Rough figures, taken from calculations and perturbed at random

compound	space group	system	theory	remark	result
α-quartz silica	P3221	(C(Si) + C(O)) complex	approximate HSE06	C_O–C_Si(+4) may not be converged; the host may rearrange around C_O–C_Si(+4)	(2+/4+) level relative to the valence band maximum -0.23 eV
zinc-blende GaAs	F-43m	Mg on Ga's site next to N on As's site	approximate HSE06	-	binding energy Eb for EF at the CBM (energy released on pairing) 0.99 eV
periclase (magnesium oxide)	-	N(O)	approximate HSE06	-	(+/3+) level relative to the valence band maximum 0.48 eV
orthorhombic disilicon dinitride oxide	-	interstitial H diffusion, 1- charge state	approximate r2SCAN	-	barrier to migration in the [0 1 0] direction 0.53 eV
wurtzite GaN	P63mc	O on N's site next to interstitial N	approximate HSE06	the host may rearrange around O_N–N_i(+1)	binding energy Eb for O(N)^{•} + N(i)^{×} -> (O(N)-N(i))^{•} (energy released on pairing) 0.1 eV
monoclinic hafnium oxide	-	(Y(Hf) + Mg(Hf)) complex	approximate HSE06	-	binding energy Eb for Mg(Hf)′′ + Y(Hf)′ -> (Mg(Hf)-Y(Hf))′′′ (energy released on pairing) -0.5 eV
2H-tungsten diselenide	-	(V(Se) + P(Se)) complex	approximate HSE06	at or just beyond a band edge in HSE06	(0/+) level relative to the valence band maximum 0.29 eV
wurtzite aluminum nitride	-	(Zr(Al) + Sc(Al)) complex	approximate HSE06	-	(0/+) level relative to the valence band maximum 4.48 eV
alpha-alumina	-	(H(i) + N(O)) complex	approximate HSE06	-	binding energy Eb for N(O)^{•} + H(i)^{•} -> (N(O)-H(i))^{••} (energy released on pairing) 0.25 eV
HZO	Pc	(Ga(Hf) + Ga(Hf)) complex, atomically ordered alloy	approximate HSE06	some electrons of Ga_Hf–Ga_Hf(-4) may be the host's own	(4-/2-) level relative to the valence band maximum 5.34 eV
diamond-cubic silicon	-	interstitial Hf diffusion, neutral charge state, unpaired electrons: 2	approximate r2SCAN	If the spin changes on the way, to 0 unpaired electrons, the barrier in HSE06 could be as low as 2.17 eV	3D migration barrier 1.94 eV
4H-silicon carbide	-	(V(C) + P(C)) complex	approximate HSE06	-	binding energy Eb for P(C)^{•} + V(C)^{••} -> (P(C)-V(C))^{•••} (energy released on pairing) -0.42 eV
bixbyite In2O3	Ia-3	C on O's site next to Ti on In's site	approximate HSE06	-	binding energy Eb for neutral defects (energy released on pairing) 0.59 eV
diamond-cubic germanium	-	(Si(Ge) + P(Ge)) complex	approximate HSE06	-	binding energy Eb for neutral defects (energy released on pairing) 0.08 eV
WS2	P63/mmc	P migration by the interstitial mechanism, bulk 2H, charge -1	approximate r2SCAN	-	ΔEm for migration in the (0 0 1) plane 2.08 eV
β-silicon nitride	-	interstitial Fe diffusion, neutral charge state, unpaired electrons: 2	approximate r2SCAN	-	barrier to migration in the [0 0 1] direction 0.72 eV
monoclinic zirconia	-	(V(O) + Ga(Zr)) complex	approximate HSE06	-	binding energy Eb for Ga(Zr)′ + V(O)^{×} -> (Ga(Zr)-V(O))′ (energy released on pairing) 0.95 eV
β-gallium oxide	C2/m	(S(O) + Fe(Ga)) complex	approximate HSE06	Fe_Ga–S_O(+6) may not be converged; Fe_Ga–S_O(+5) may not be converged; the host may rearrange around Fe_Ga–S_O(+5); the host may rearrange around Fe_Ga–S_O(+6)	(5+/6+) level relative to the valence band maximum 0.5 eV
hexagonal boron nitride	-	interstitial Br diffusion, 1- charge state	approximate HSE06	-	ΔEm for migration in the (0 0 1) plane 0.14 eV
SnO2	P42/mnm	vanadium migration by the interstitial mechanism, rutile, charge +3, unpaired electrons: 2	approximate r2SCAN	-	barrier to migration in the [0 0 1] direction 0.74 eV
hafnium silicate	I41/amd	(Y(Hf) + B(Si)) complex	approximate HSE06	-	(2-/-) level relative to the valence band maximum 1.87 eV
rutile germanium dioxide	-	interstitial Sb diffusion, 5+ charge state	approximate HSE06	-	barrier to migration in the [0 1 0] direction 2.82 eV
IGZO	P2/m	(N(O) + N(O)) complex, atomically ordered alloy	approximate HSE06	-	(+/2+) level relative to the valence band maximum 1.77 eV
fluorite calcium fluoride	-	(V(Ca) + La(Ca)) complex	approximate HSE06	-	(-/0) level's depth below the conduction band minimum 8.24 eV